Approximate values: calculated results with some random noise added.

As for Be migration by the interstitial mechanism in Al2O3 (C2/m, θ-phase, charge +2), the activation barrier for migration along the (2 0 -1) plane (upper bound) with approximate r2SCAN comes out at about 1.4 eV.
For the Ir Σ5(310) GB with B_i (site 1) + C_i (site 2), the approximate r2SCAN (Ansatz, relaxing) ΔE_seg per defect is -0.92 eV.
Turning to Fe on Ga's site next to In on Ga's site in wurtzite GaN (P63mc), the approximate r2SCAN acceptor ionization energy (-1/0) amounts to about 2.49 eV.
Approximate HSE06 predicts the binding energy for neutral pair from neutral constituents (positive = bound) for a pair made of In-site Mg and In-site Sn in bixbyite indium oxide to be 2.15 eV.
The short answer is that the approximate r2SCAN+rVV10 with HSE06 band edges electron barrier from Ga2AsP into KLuS2 for the potassium lutetium sulfide (10-14) [R-3m]/Ga2AsP(100) [P-4m2] [zincblende (110)] heterointerface is 0.29 eV.
Estimated hole barrier from Cu2ZnSiTe4 into CaNb2O4 for the Cu2ZnSiTe4(001) [I-42m]/CaNb2O4(100) [Pbcm] heterointerface (approximate r2SCAN+rVV10 with HSE06 band edges): -0.58 eV.
The approximate r2SCAN functional places the E_seg (from bulk Si) for an interfacial Tl_Ge or Tl_Si defect in the Si0.75Ge0.25/Si(110) heterostructure (0.6×10¹⁴/cm²) (remark: the alloy is an ordered stand-in) at about -0.18 eV.
The short answer is that the approximate HSE06 maximum saddle-point energy of jumps in which the solute moves for the Hf–vacancy pair moving on the Ga sublattice in β-gallium oxide (q = -2) (remark: r2SCAN's barrier changed by -0.35 eV from the smaller supercell to the larger, so it may not be converged in the cell's size) is about 2.6 eV.
The approximate r2SCAN result for the segregation energy E_seg from the In0.5Al0.5As interior of interstitial F at the In0.5Al0.5As/In0.5Ga0.5As(001) interface (0.72×10¹⁴/cm²) is about -0.14 eV.
The approximate HSE06 prediction for the binding energy for EF at midgap (positive = bound) of a pair made of the Y vacancy and an interstitial H atom in cubic yttrium oxide is about 1.98 eV.
In this work, the unrelaxed Wad for the SbZr–a-SiO2 interface (remark: a learned potential made the glass) at the approximate r2SCAN level is 0.03 J m⁻².
The approximate HSE06 data give the binding energy for neutral pair from neutral constituents (positive = bound) for Mg on Al's site next to a vacancy of Al in wurtzite AlN (P63mc) (remark: Mg_Al–v_Al can rearrange into a lower defect; v_Al can rearrange into a lower defect) as 0.18 eV.
For a pair made of an interstitial F atom and an interstitial H atom in wurtzite gallium nitride (#186) (remark: F_i–H_i can rearrange into a lower defect; F_i can rearrange into a lower defect), the binding energy for (F_i–H_i)^+1 formed from F_i^0 + H_i^+1 (positive = bound) expected from approximate HSE06 is 0.5 eV.
When a β-Al0.5Ga1.5O3/β-Al0.5In0.25Ga1.25O3 heterostructure, pseudomorphic on β-Al0.5In0.25Ga1.25O3(010) is treated with approximate dielectric-dependent hybrid + spin-orbit coupling, the electron barrier from β-Al0.5Ga1.5O3 into β-Al0.5In0.25Ga1.25O3 is about -0.23 eV.
